Approximate values from a learned model for materials that may not exist (not simulated directly).

* LaAl₀.₅Sc₀.₅O₃/NaNbO₃ heterojunction, coherently strained to (001)-oriented KTa₀.₅Sb₀.₅O₃: an ML model of a dielectric-dependent hybrid + spin-orbit coupling (remark: this method failed a lab check) hole barrier from the first layer into the second -0.14 eV
* β-Al₀.₅In₀.₂₅Ga₁.₂₅O₃/β-AlGaO₃ heterojunction, coherently strained to (010)-oriented β-AlGaO₃: an ML model of a dielectric-dependent hybrid + spin-orbit coupling (remark: this method failed a lab check) hole barrier from the first layer into the second 0.17 eV
* β-In0.25Ga1.75O3/β-Al1.5Ga0.5O3 on β-Ga2O3(010): an ML model of a dielectric-dependent hybrid + spin-orbit coupling (remark: this method failed a lab check) hole barrier from the first layer into the second 0.09 eV
* LaAl₀.₂₅In₀.₇₅O₃/SrZr₀.₂₅Ti₀.₇₅O₃ heterojunction, coherently strained to (001)-oriented SrZr₀.₅Ti₀.₅O₃: an ML model of a dielectric-dependent hybrid + spin-orbit coupling (remark: this method failed a lab check) hole barrier from the first layer into the second 0.08 eV
* LaScO3/NaNbO3 on PbHfO3(001): an ML model of a dielectric-dependent hybrid + spin-orbit coupling (remark: this method failed a lab check) hole barrier from the first layer into the second -0.34 eV
* β-Al₀.₅Ga₁.₅O₃/β-Al₀.₂₅In₀.₂₅Ga₁.₅O₃ heterojunction, coherently strained to (010)-oriented β-In₀.₂₅Ga₁.₇₅O₃: an ML model of a dielectric-dependent hybrid + spin-orbit coupling (remark: this method failed a lab check) hole barrier from the first layer into the second 0.07 eV
* BiGaO3/PbTiO3 on BiSc0.5In0.5O3(001): an ML model of a dielectric-dependent hybrid + spin-orbit coupling (remark: this method failed a lab check) hole barrier from the first layer into the second -0.22 eV
* β-Al0.25Ga1.75O3/β-Ga2O3 on β-Al0.25In0.5Ga1.25O3(001): an ML model of a dielectric-dependent hybrid + spin-orbit coupling (remark: this method failed a lab check) hole barrier from the first layer into the second 0.01 eV
* β-Al₁.₅In₀.₅O₃/β-Ga₂O₃ heterojunction, coherently strained to (001)-oriented β-AlGaO₃: an ML model of a dielectric-dependent hybrid + spin-orbit coupling (remark: this method failed a lab check) hole barrier from the first layer into the second -0.17 eV
* Ba₀.₅Sr₀.₅HfO₃/SrSnO₃ heterojunction, coherently strained to (001)-oriented K₀.₅Ag₀.₅NbO₃: an ML model of a dielectric-dependent hybrid + spin-orbit coupling (remark: this method failed a lab check) hole barrier from the first layer into the second 0.31 eV
* PbTiO3/Ba0.5Sr0.5TiO3 on NdGaO3(001): an ML model of a dielectric-dependent hybrid + spin-orbit coupling (remark: this method failed a lab check) hole barrier from the first layer into the second 0.97 eV
* SrHf₀.₂₅Ti₀.₇₅O₃/LaInO₃ heterojunction, coherently strained to (001)-oriented Sr₀.₅Pb₀.₅Ti₀.₇₅Ge₀.₂₅O₃: an ML model of a dielectric-dependent hybrid + spin-orbit coupling (remark: this method failed a lab check) hole barrier from the first layer into the second -0.18 eV
* NaTaO₃/NaTa₀.₅Sb₀.₅O₃ heterojunction, coherently strained to (001)-oriented GdScO₃: an ML model of a dielectric-dependent hybrid + spin-orbit coupling (remark: this method failed a lab check) hole barrier from the first layer into the second 0.31 eV
* BaZr₀.₇₅Hf₀.₂₅O₃/PbZr₀.₂₅Ti₀.₇₅O₃ heterojunction, coherently strained to (001)-oriented LaInO₃: an ML model of a dielectric-dependent hybrid + spin-orbit coupling (remark: this method failed a lab check) hole barrier from the first layer into the second -1.23 eV
* β-Ga₂O₃/β-Al₁.₅Ga₀.₅O₃ heterojunction, coherently strained to (010)-oriented β-Ga₂O₃: an ML model of a dielectric-dependent hybrid + spin-orbit coupling (remark: this method failed a lab check) hole barrier from the first layer into the second 0.13 eV
* La₀.₅Bi₀.₅ScO₃/La₀.₅Bi₀.₅LuO₃ heterojunction, coherently strained to (001)-oriented Ca₀.₅Pb₀.₅SnO₃: an ML model of a dielectric-dependent hybrid + spin-orbit coupling (remark: this method failed a lab check) hole barrier from the first layer into the second -0.23 eV
* β-Al₀.₇₅In₀.₂₅GaO₃/β-Al₀.₇₅In₀.₅Ga₀.₇₅O₃ heterojunction, coherently strained to (010)-oriented β-Ga₂O₃: an ML model of a dielectric-dependent hybrid + spin-orbit coupling (remark: this method failed a lab check) hole barrier from the first layer into the second -0.03 eV
* SrSn₀.₂₅Ti₀.₇₅O₃/Ca₀.₅Pb₀.₅Hf₀.₂₅Ge₀.₇₅O₃ heterojunction, coherently strained to (001)-oriented K₀.₅Ag₀.₅NbO₃: an ML model of a dielectric-dependent hybrid + spin-orbit coupling (remark: this method failed a lab check) hole barrier from the first layer into the second -1.04 eV
* β-Al₁.₂₅In₀.₂₅Ga₀.₅O₃/β-Al₀.₇₅In₀.₂₅GaO₃ heterojunction, coherently strained to (2̄01)-oriented β-Al₀.₅Ga₁.₅O₃: an ML model of a dielectric-dependent hybrid + spin-orbit coupling (remark: this method failed a lab check) hole barrier from the first layer into the second -0.17 eV
* β-In₀.₅Ga₁.₅O₃/β-Al₀.₇₅In₀.₂₅GaO₃ heterojunction, coherently strained to (010)-oriented β-Ga₂O₃: an ML model of a dielectric-dependent hybrid + spin-orbit coupling (remark: this method failed a lab check) hole barrier from the first layer into the second 0.02 eV
* β-Al₁.₂₅Ga₀.₇₅O₃/β-Al₀.₇₅In₀.₂₅GaO₃ heterojunction, coherently strained to (010)-oriented β-AlGaO₃: an ML model of a dielectric-dependent hybrid + spin-orbit coupling (remark: this method failed a lab check) hole barrier from the first layer into the second -0.13 eV
* CaZrO₃/LaAlO₃ heterojunction, coherently strained to (001)-oriented K₀.₅Ag₀.₅NbO₃: an ML model of a dielectric-dependent hybrid + spin-orbit coupling (remark: this method failed a lab check) hole barrier from the first layer into the second -0.52 eV
* LaAl₀.₇₅Sc₀.₂₅O₃/LaAlO₃ heterojunction, coherently strained to (001)-oriented SrSnO₃: an ML model of a dielectric-dependent hybrid + spin-orbit coupling (remark: this method failed a lab check) hole barrier from the first layer into the second -0.08 eV
* BiAl₀.₅Sc₀.₅O₃/Ba₀.₅Ca₀.₅Hf₀.₂₅Ti₀.₇₅O₃ heterojunction, coherently strained to (001)-oriented NaNbO₃: an ML model of a dielectric-dependent hybrid + spin-orbit coupling (remark: this method failed a lab check) hole barrier from the first layer into the second 0.97 eV
* LaLuO₃/Ba₀.₅Sr₀.₅Hf₀.₂₅Ti₀.₇₅O₃ heterojunction, coherently strained to (001)-oriented Ba₀.₅Sr₀.₅Zr₀.₇₅Sn₀.₂₅O₃: an ML model of a dielectric-dependent hybrid + spin-orbit coupling (remark: this method failed a lab check) hole barrier from the first layer into the second 0.05 eV
* β-Al₁.₅Ga₀.₅O₃/β-AlIn₀.₅Ga₀.₅O₃ heterojunction, coherently strained to (010)-oriented β-Al₁.₂₅Ga₀.₇₅O₃: an ML model of a dielectric-dependent hybrid + spin-orbit coupling (remark: this method failed a lab check) hole barrier from the first layer into the second -0.19 eV
* KTa0.5Sb0.5O3/PbSn0.75Ti0.25O3 on CaZrO3(001): an ML model of a dielectric-dependent hybrid + spin-orbit coupling (remark: this method failed a lab check) hole barrier from the first layer into the second -1.12 eV
* β-Al₀.₅Ga₁.₅O₃/β-Al₁.₂₅Ga₀.₇₅O₃ heterojunction, coherently strained to (2̄01)-oriented β-AlGaO₃: an ML model of a dielectric-dependent hybrid + spin-orbit coupling (remark: this method failed a lab check) hole barrier from the first layer into the second 0.27 eV
* NaTa0.25Nb0.75O3/LaScO3 on SrTiO3(001): an ML model of a dielectric-dependent hybrid + spin-orbit coupling (remark: this method failed a lab check) hole barrier from the first layer into the second -0.17 eV
* BaSnO₃/CaSn₀.₅Ge₀.₅O₃ heterojunction, coherently strained to (001)-oriented YGa₀.₂₅Lu₀.₇₅O₃: an ML model of a dielectric-dependent hybrid + spin-orbit coupling (remark: this method failed a lab check) hole barrier from the first layer into the second -0.17 eV
* PbTiO3/KSbO3 on SrTiO3(001): an ML model of a dielectric-dependent hybrid + spin-orbit coupling (remark: this method failed a lab check) hole barrier from the first layer into the second 1.53 eV
* YScO₃/NaSbO₃ heterojunction, coherently strained to (001)-oriented LaScO₃: an ML model of a dielectric-dependent hybrid + spin-orbit coupling (remark: this method failed a lab check) hole barrier from the first layer into the second 0.49 eV